# Machine-learning estimates for materials that may not exist (not calculations)

| Compound | Space group | System | Functional | Remark | Result |
|---|---|---|---|---|---|
| H30C15S6N19O9 | I-4 | - | ML-r²SCAN+rVV10 | - | hole mass 17.9 m_e |
| amorphous Y0.54Si0.46O1.19N0.36 | - | - | an ML model of a learned potential | - | density 4.18 g/cm³ |
| GeSc2O5 | Cmcm | at 300 K | ML-r²SCAN+U | - | isotopically pure lattice thermal conductivity 8.7 W/(m K) |
| ML GaS supported on ZrC(100) | - | - | ML-r²SCAN+rVV10 with HSE06 band edges | this method failed a lab check | electron barrier 0.35 eV |